Estimates, from a fitted model

Columns: ML-estimated elastic constant C44 [GPa]; ML-estimated bulk modulus [GPa]; ML-estimated room-temperature thermal conductivity [W/(m K)]; ML-estimated formation enthalpy [eV/atom]
chromium indium nitride (Cr2In3N5) is 90 188 10.7 -0.35
ScHI4 is 5.2 11.2 1.23 -0.94
Hf-Pt compound Hf0.01Pt0.99 is 80 289 60 -0.02
Fe2NNi2Pr is 51 135 10.3 -0.44
BaMnCO5 is 26 74 2.74 -2.25
FeSbF6 is 25 13.9 1.72 -2.37
Cr-Fe compound Cr0.9Fe0.1 is 100 184 13.4 0.07
O2.22Co5.78 is 64 169 15.6 -0.55
Sr6Mn8Si17 is 60 80 3.81 -0.37
NaI0.25Br0.75 (Fm-3m) is 9 19.2 1.47 -1.75